Compound & Symmetry & Case & Functional & Migration barrier [eV] \\
\hline
Mg3SnO & Pm-3m & Mg migration by the vacancy mechanism, charge: 2, path: the easiest & ML-r2SCAN on a learned potential's paths & 0.59 \\
NaTbSe2 & I41/amd & Na migration by the interstitial mechanism, charge: 1, path: the easiest & ML-r2SCAN on a learned potential's paths & 0.35 \\
GeMg₂ & Fm-3m, no. 225 & Geᵢ diffusion, path: the easiest & ML-HSE06 on a learned potential's paths & 1.33 \\
MgO₂Zn & I4₁/amd, no. 141 & O vacancy hopping, ion charge: -2, path: the easiest & ML-r2SCAN on a learned potential's paths & 1.49 \\
O₁₂Sn₄TiZr₃ & Pm, no. 6 & Snᵢ diffusion, ion charge: 3, path: the easiest & ML-HSE06 on a learned potential's paths & 0.50 \\
Cr₃CuN & Pm-3m, no. 221 & Cr vacancy hopping, path: the easiest & ML-r2SCAN on a learned potential's paths & 1.38 \\
Ca₄HfO₁₂Zr₃ & I4mm, no. 107 & Caᵢ diffusion, ion charge: 2, path: the easiest & ML-HSE06 on a learned potential's paths & 0.84 \\
LiLuS₂ & P-4m2, no. 115 & Li vacancy hopping, ion charge: 1, path: the easiest & ML-HSE06 on a learned potential's paths & 0.71 \\
Ni₃O₈V₂ & P4bm, no. 100 & Ni vacancy hopping, ion charge: 2, path: the easiest & ML-r2SCAN+U on a learned potential's paths & 1.15 \\
Mg3ZrIn4 & I4/mmm & Zr migration by the vacancy mechanism, path: the easiest & ML-r2SCAN on a learned potential's paths & 1.89 \\
B₃GdO₆ & C2/m, no. 12 & O vacancy hopping, ion charge: -2, path: the easiest & ML-HSE06 on a learned potential's paths & 0.74 \\
AlNi4Pd4Pt3 & Imm2 & Ni migration by the vacancy mechanism, path: the easiest & ML-r2SCAN on a learned potential's paths & 1.06 \\